Crystal	Symmetry	Method	Shear elastic modulus [GPa]
Hf3O7	C2/m	ML-DFT-r2SCAN	68